Machine-learning estimates, not calculations

| crystal | theory | remark | interfacial work of separation [J/m^2] |
|---|---|---|---|
| tetragonal InGaP2(001) [zincblende (100)]/tetragonal BaTe3(001) stack | ML-estimated r2SCAN+rVV10 | - | 0.73 |
| cubic InP(110)/rhombohedral BaSnF6(01-12) stack | ML-estimated r2SCAN+rVV10 | - | 0.4 |
| orthorhombic Sc2S3(001)/γ-AgI(110) stack | ML-estimated r2SCAN+rVV10 | - | 0.52 |
| C15 ZrW2(111)/tetragonal Hf2Si(001) stack | ML-estimated r2SCAN+rVV10 | - | 4.94 |
| Pnma LaRhO3(110) on P63/mmc MoS2(0001) | ML-estimated r2SCAN+rVV10 | - | 0.9 |
| P-3m1 BaMg2P2(10-11) on P-3m1 CaMg2N2(10-11) | ML-estimated r2SCAN+rVV10 | - | 0.96 |
| tetragonal FePd(001)/cubic InSb(110) stack | ML-estimated r2SCAN+rVV10 | this method failed a lab check: work of separation | 1.86 |
| hexagonal InGaO3(11-20)/loellingite FeAs2(101) stack | ML-estimated r2SCAN+rVV10 | - | 1.49 |
| Fd-3m C(100) on R-3c NaNO3(10-14) | ML-estimated r2SCAN+rVV10 | - | 0.39 |
| hexagonal NdGa2(10-12)/hexagonal WC(10-10) stack | ML-estimated r2SCAN+rVV10 | - | 3.11 |
| orthorhombic Ru5Si3(010)/α-MoGe2(001) stack | ML-estimated r2SCAN+rVV10 | - | 3.91 |
| orthorhombic YGe(001)/tetragonal LaOCl(001) stack | ML-estimated r2SCAN+rVV10 | this method failed a lab check: work of separation | 0.64 |